Estimated by a model fitted to DFT

* monoclinic HfO₂ in P2₁/c, no. 14, P-on-Hf substitution next to an Al-on-Hf substitution: surrogate DFT-HSE06 binding energy Eb (energy released on pairing) for Al_{Hf}• + P_{Hf}• → (Al_{Hf}-P_{Hf})•• 0.68 eV
* 4H-SiC, N interstitial defect next to a Cl-on-C substitution: surrogate DFT-HSE06 binding energy Eb (energy released on pairing) for neutral pair from neutral constituents 2.24 eV
* monoclinic ZrO₂, H interstitial defect next to a Mo-on-Zr substitution: estimated DFT-HSE06 binding energy Eb (energy released on pairing) for Fermi level at the host's own trapped hole's level -0.2 eV